Compound & Symmetry & Functional & Result \\
\hline
Ga11 Ge2 Mg4 Pd1 Sc3 Zn2 & No. 47 & ML-r2SCAN & plasma energy ħω_p 5.00 eV \\
Mo1 Pd4 V1 & No. 12 & ML-r2SCAN & plasma energy ħω_p 3.63 eV \\
As5 Ce8 Ge3 & No. 5 & ML-r2SCAN+rVV10 & plasma energy ħω_p 0.90 eV \\
Au1 Cu6 Zn1 & No. 187 & ML-r2SCAN & plasma energy ħω_p 7.43 eV \\
Cu3 Fe4 Mn2 Ni3 & No. 12 & ML-r2SCAN & plasma energy ħω_p 5.29 eV \\
Pd4 Pr1 Te2 & No. 136 & ML-r2SCAN & plasma energy ħω_p 2.93 eV \\
InZn2Bi & Fm-3m & ML-r2SCAN+rVV10 & plasma energy ħω_p 8.28 eV \\
Bi2 Cu3 Pd1 Sn9 Zr21 & No. 139 & ML-r2SCAN & plasma energy ħω_p 2.23 eV \\
Ca2TaVGa3Pt4 & P-4m2 & ML-r2SCAN & plasma energy ħω_p 2.30 eV \\
Cu1 Ni8 Pd10 Zr1 & No. 123 & ML-r2SCAN & plasma energy ħω_p 4.16 eV \\
Ag2 Hf1 Mg3 & No. 123 & ML-r2SCAN & plasma energy ħω_p 5.06 eV \\
Au2 Ba1 In2 & No. 62 & ML-r2SCAN & plasma energy ħω_p 3.51 eV \\
Ho6 S6 Si3 Yb2 & No. 63 & ML-r2SCAN & r2SCAN plasma frequency 1.70 eV \\
C45 Ga1 Hf3 Mn12 Sn3 & No. 123 & ML-r2SCAN & plasma energy ħω_p 1.50 eV \\
Cu2 Hg3 Pd13 Pt2 & No. 107 & ML-r2SCAN & plasma energy ħω_p 4.15 eV \\
CaRhSbO & Cmcm & ML-r2SCAN & plasma energy ħω_p 3.31 eV \\
ZrFeAl5 & P4/mmm & ML-r2SCAN & plasma energy ħω_p 3.58 eV \\
Au1 Ni4 Sb4 Zr15 & No. 14 & ML-r2SCAN & plasma energy ħω_p 2.02 eV \\
Cr7 Ge3 & No. 12 & ML-r2SCAN & plasma energy ħω_p 2.04 eV \\
As6 Au7 Mg4 & No. 229 & ML-r2SCAN & plasma energy ħω_p 3.46 eV \\
cobalt(III) selenide & No. 42 & ML-r2SCAN+rVV10, from the Fermi surface & direction-averaged plasma frequency 1.34 eV \\
Co1 Fe1 Si2 Ti1 & No. 119 & ML-r2SCAN & plasma energy ħω_p 3.91 eV \\
Al21 Ba3 Fe1 U2 V3 & No. 148 & ML-r2SCAN & plasma energy ħω_p 1.87 eV \\
CrPt9Sb2 & P4/mmm & ML-r2SCAN & plasma energy ħω_p 2.60 eV \\
Al1 Mn4 Ti3 & No. 123 & ML-r2SCAN & plasma energy ħω_p 3.99 eV \\
Ca1 Cu1 Pb1 & No. 194 & ML-r2SCAN & plasma energy ħω_p 4.58 eV \\
Al2 Ge5 La4 & No. 10 & ML-r2SCAN & plasma energy ħω_p 2.76 eV \\
FeV3S6 & P6322 & ML-r2SCAN & plasma energy ħω_p 0.99 eV \\
Ag6 Fe1 Ga2 Ir3 Sr2 & No. 12 & ML-r2SCAN & plasma energy ħω_p 2.91 eV \\
Sm6Co3Cu9Sn10 & C2/m & ML-r2SCAN & plasma energy ħω_p 2.36 eV \\
In12 Pd7 Ru2 Y6 & No. 71 & ML-r2SCAN & plasma energy ħω_p 2.72 eV \\
Au1 Gd1 Sn1 & No. 186 & ML-r2SCAN & plasma energy ħω_p 1.30 eV \\